Surrogate-model predictions for materials that may not exist (not calculations)

Within ML-r2SCAN+rVV10 with HSE06 band edges, PdTe (0001) [P6<sub>3</sub>/mmc] deposited on Gd<sub>2</sub>Ti<sub>2</sub>O<sub>7</sub> (110) [Fd-3m] (remark: this method failed a lab check; 4f levels left out) is found to have a Schottky barrier height for electrons of 1.45 eV.

Within ML-r2SCAN+rVV10 with HSE06 band edges, MoSi<sub>2</sub> (001) [I4/mmm] deposited on In<sub>2</sub>O<sub>3</sub> (100) [Ia-3] (remark: this method failed a lab check) is found to have a Schottky barrier height for electrons of -0.30 eV.

Pm-3m VTc(110) on P42/nmc ZrO2(100) was studied in ML-r2SCAN+rVV10 with HSE06 band edges (remark: this method failed a lab check), where its Schottky barrier height for electrons equals 1.31 eV.

Within ML-r2SCAN+rVV10 with HSE06 band edges, VN (100) [Fm-3m] deposited on Ba<sub>2</sub>HfS<sub>4</sub> (001) [I4/mmm] (remark: this method failed a lab check) is found to have a Schottky barrier height for electrons of -0.30 eV.

Within ML-r2SCAN+rVV10 with HSE06 band edges, TbHg (111) [Pm-3m] deposited on Li<sub>3</sub>TaO<sub>4</sub> (001) [C2/c] (remark: this method failed a lab check; 4f levels left out) is found to have a Schottky barrier height for electrons of 1.18 eV.

Cmcm NbB(111) on I-43d Th3P4(110) was studied in ML-r2SCAN+rVV10 with HSE06 band edges (remark: this method failed a lab check), where its Schottky barrier height for electrons equals -0.23 eV.

Im-3m Cs(100) on F-43m ZrCoBi(110) was studied in ML-r2SCAN+rVV10 with HSE06 band edges (remark: this method failed a lab check), where its Schottky barrier height for electrons equals 0.54 eV.

Within ML-r2SCAN+rVV10 with HSE06 band edges, HoMg (111) [Pm-3m] deposited on MoS<sub>2</sub> (0001) [R3m] (remark: this method failed a lab check; 4f levels left out) is found to have a Schottky barrier height for electrons of 0.52 eV.

Sc<sub>3</sub>InN (111) [Pm-3m] deposited on LaGaO<sub>3</sub> (110) [Pnma] was studied in ML-r2SCAN+rVV10 with HSE06 band edges (remark: this method failed a lab check), where its Schottky barrier height for electrons equals 1.66 eV.

Within ML-r2SCAN+rVV10 with HSE06 band edges, ScS (100) [Fm-3m] deposited on Si<sub>2</sub>N<sub>2</sub>O (110) [Cmc2<sub>1</sub>] (remark: this method failed a lab check) is found to have a Schottky barrier height for electrons of 3.41 eV.

Within ML-r2SCAN+rVV10 with HSE06 band edges, ScPd<sub>3</sub> (110) [Pm-3m] deposited on Cu<sub>2</sub>O (111) [Pn-3m] (remark: this method failed a lab check) is found to have a Schottky barrier height for electrons of 0.80 eV.

Nb (100) [Im-3m] deposited on YBO<sub>3</sub> (100) [Cmcm] was studied in ML-r2SCAN+rVV10 with HSE06 band edges (remark: this method failed a lab check), where its Schottky barrier height for electrons equals 2.34 eV.

Within ML-r2SCAN+rVV10 with HSE06 band edges, Tl (10-10) [P6<sub>3</sub>/mmc] deposited on SeO<sub>2</sub> (100) [P4<sub>2</sub>/mbc] (remark: this method failed a lab check) is found to have a Schottky barrier height for electrons of 1.05 eV.

Within ML-r2SCAN+rVV10 with HSE06 band edges, Ni (111) [Fm-3m] deposited on IrSb<sub>3</sub> (110) [Im-3] (remark: this method failed a lab check) is found to have a Schottky barrier height for electrons of 0.76 eV.

Within ML-r2SCAN+rVV10 with HSE06 band edges, Co<sub>2</sub>Si (101) [Pnma] deposited on NaBr (100) [Fm-3m] (remark: this method failed a lab check) is found to have a Schottky barrier height for electrons of 1.79 eV.

Fm-3m Yb(111) on C2/c SrGa4O7(110) was studied in ML-r2SCAN+rVV10 with HSE06 band edges (remark: this method failed a lab check), where its Schottky barrier height for electrons equals 0.07 eV.

Within ML-r2SCAN+rVV10 with HSE06 band edges, TaC (100) [Fm-3m] deposited on LiH (100) [Fm-3m] (remark: this method failed a lab check) is found to have a Schottky barrier height for electrons of 1.24 eV.

LaRu<sub>2</sub> (100) [Fd-3m] deposited on Te (10-10) [P3<sub>1</sub>21] was studied in ML-r2SCAN+rVV10 with HSE06 band edges (remark: this method failed a lab check), where its Schottky barrier height for electrons equals 0.40 eV.

Within ML-r2SCAN+rVV10 with HSE06 band edges, In (101) [I4/mmm] deposited on Ag<sub>2</sub>SeO<sub>4</sub> (011) [Fddd], lattice match 2 (remark: this method failed a lab check) is found to have a Schottky barrier height for electrons of 0.19 eV.

In (101) [I4/mmm] deposited on BaTiO<sub>3</sub> (110) [P4mm] was studied in ML-r2SCAN+rVV10 with HSE06 band edges (remark: this method failed a lab check), where its Schottky barrier height for electrons equals 0.04 eV.

Sb (0001) [R-3m] deposited on BaTe (100) [Fm-3m] was studied in ML-r2SCAN+rVV10 with HSE06 band edges (remark: this method failed a lab check), where its Schottky barrier height for electrons equals 1.27 eV.

I4/m Nb5Te4(110) on Fd-3m Si(110) was studied in ML-r2SCAN+rVV10 with HSE06 band edges (remark: this method failed a lab check), where its Schottky barrier height for electrons equals 0.65 eV.

Within ML-r2SCAN+rVV10 with HSE06 band edges, TiGa<sub>3</sub> (112) [I4/mmm] deposited on Mg<sub>2</sub>Si (111) [Fm-3m] (remark: this method failed a lab check) is found to have a Schottky barrier height for electrons of 0.03 eV.

Within ML-r2SCAN+rVV10 with HSE06 band edges, ZrSi<sub>2</sub> (001) [Cmcm] deposited on MgSb<sub>2</sub>O<sub>6</sub> (101) [P4<sub>2</sub>/mnm] (remark: this method failed a lab check) is found to have a Schottky barrier height for electrons of -0.14 eV.